Estimates from a network trained on simulations for possibly hypothetical materials:

With ML-r²SCAN+U and HSE06, we obtain for LuCoB2O6 (space group P-1) a static relative permittivity of 10.8.

With ML-r2SCAN, we obtain for Mg5Ga4Al4 (space group I4/m) a rigidity modulus of 21.5 GPa.

With ML-r²SCAN+rVV10, we obtain for amorphous gallium-germanium-antimony-tellurium (33 at.% Ga, 26 at.% Ge, 18 at.% Sb and 23 at.% Te) (remark: a learned potential made the glass) a mass density of 5.53 g/cm^3.

With ML-r²SCAN with HSE06 band edges, we obtain for a VB/CdSe(0001) Schottky junction (remark: this method failed a lab check) an n-SBH of -0.50 eV.

With ML-r²SCAN+rVV10, we obtain for two-layer WAg2Se4 (remark: this method failed a lab check) a work of adhesion (Wad) of 0.280 J/m^2.

With ML-HSE06, we obtain for an As dopant on an O site (As_O) in PdCaP2O7 (space group Imma) (remark: further charges may be stable) a (+/0) charge transition level above the VBM of 0.61 eV.

Calculations on a-Si35.4Mg4.4O30.1N30.1 with ML-r²SCAN+rVV10 (remark: a learned potential made the glass) yield a mass density of 2.78 g/cm^3.

Calculations on AgGaVPO7 (space group P2) (300 K) with ML-r2SCAN yield an isotopically pure lattice thermal conductivity of 1.36 W/m·K.